Estimated by a model fitted to DFT

We ran ML-estimated r2SCAN+rVV10 on Cmcm Ca3VN3(010) on Fm-3m Na2Te(111) and found that its work of separation is 0.8 J/m².

We ran ML-estimated r2SCAN+rVV10 on Cmcm NiB(010) on P4/mmm CoPt(001) and found that its work of separation is 4.1 J/m².

When C2/m Hf2Te(001) on P63/mmc Ti2AlN(0001) is calculated with ML-estimated r2SCAN+rVV10, the work of separation is 2.6 J/m².

We ran ML-estimated r2SCAN+rVV10 on a film of La4Ti3O12(0001) (R-3) on Tm2O2S(0001) (P-3m1) and found that its work of separation is 1.1 J/m².

We ran ML-estimated r2SCAN+rVV10 on K(110) bonded to Sn-terminated SrSnO3(010) (remark: this method failed a lab check: a work of adhesion's change between two substrates) and found that its work of separation is 1.6 J/m².

We ran ML-estimated r2SCAN+rVV10 on I213 Hg3S2Cl2(100) on Pm-3m KZnF3(100) and found that its work of separation is 0.5 J/m².

We ran ML-estimated r2SCAN+rVV10 on Im-3m Ta(110) on F-43m ZnTe(110) (remark: this method failed a lab check: work of separation) and found that its work of separation is 2 J/m².

When a film of HfB2(10-11) (P6/mmm) on As2O5(101) (P2_12_12_1) is calculated with ML-estimated r2SCAN+rVV10 (remark: this method failed a lab check: work of separation), the work of separation is 3.1 J/m².

We ran ML-estimated r2SCAN+rVV10 on a film of BeAl2O4(100) (Pnma) on GaN(110) (F-43m) and found that its work of separation is 3.2 J/m².

When P6/mmm LaZn5(0001) on C2/m TaSb2(10-1) is calculated with ML-estimated r2SCAN+rVV10, the work of separation is 1.7 J/m².

We ran ML-estimated r2SCAN+rVV10 on a film of Ag2GeS3(100) (Cmc2_1) on Hf2N2S(0001) (P-3m1) and found that its work of separation is 0.5 J/m².

When Cmcm ZrTe5(010) on Im-3m Fe(111) is calculated with ML-estimated r2SCAN+rVV10, the work of separation is 1.5 J/m².